* MgHf5 (Cmmm): ML-DFT-r2SCAN reflectivity at the dip wavelength 48.5 %
* orthorhombic Cr8B (Pmmm): ML-DFT-r2SCAN interband ε_2 at 5 eV 10.9
* rhombohedral Sr2O3 (R-3): ML-DFT-r2SCAN elastic stiffness C33 112 GPa
* orthorhombic BaMg3Pd2 (Cmcm): ML-DFT-r2SCAN elastic stiffness C12 36 GPa
* triclinic HgLa2In2Se7 (P1): ML-r²SCAN+rVV10 energy separation ΔE to the next valence band 0.051 eV
* cubic Cs2LiAmBr6 (Fm-3m): ML-r²SCAN+rVV10 shifted to the HSE06 gap refractive index at 589 nm 1.82
* SrIn2P2 (0001) (P63/mmc)/BaMg2Bi2 (0001) (P-3m1): ML-r²SCAN+rVV10 with HSE06 band edges CBO (SrIn2P2 − BaMg2Bi2) 0.42 eV
* monoclinic Sc6As2Te3Se (C2/m): ML-DFT-r2SCAN K/G 1.57
* cubic Nd7Te4Se4Br (Pm-3m): ML-r²SCAN+rVV10 elastic stiffness C44 10.0 GPa
* Mg3Ag7Hg2 (C2/m): ML-DFT-r2SCAN energy of the lowest plasmon mode 7.5 eV
* monoclinic F3BiSr2O6 (C2/m): ML-DFT-r2SCAN F_vib including zero-point energy at 100 K 52.1 meV per atom
* BaHf2Rh2 (I4/mmm): ML-DFT-r2SCAN spectral position of the reflectivity minimum 499 nm